Estimated by a model fitted to DFT

Crystal & Symmetry & Case & Theory & Result \\
\hline
4H-SiC & P63mc & Cl on C's site next to S on Si's site & surrogate HSE06 & binding energy E$_{b}$ for ($\mathrm{Cl_{C}}$-$\mathrm{S_{Si}}$)$^{-1}$ from $\mathrm{Cl_{C}}^{-1}$ + $\mathrm{S_{Si}}^{0}$ (positive if bound) 2.12 eV \\
monoclinic HfO$_{2}$ & P2$_{1}$/c, No. 14 & $\mathrm{Li_{i}}$–$\mathrm{Be_{Hf}}$ pair & ML-predicted HSE06 & binding energy E$_{b}$ for ($\mathrm{Be_{Hf}}$-$\mathrm{Li_{i}}$)$^{-1}$ from $\mathrm{Be_{Hf}}^{-2}$ + $\mathrm{Li_{i}}^{+1}$ (positive if bound) 1.81 eV \\